Rough figures, taken from calculations and perturbed at random

Task: estimate the approximate HSE06 result for a nearest-neighbor pair of an Y atom occupying an Al site and C on the Al site in alpha-Al2O3.
Answer: distance of the +2/+1 level below the conduction band 7.36 eV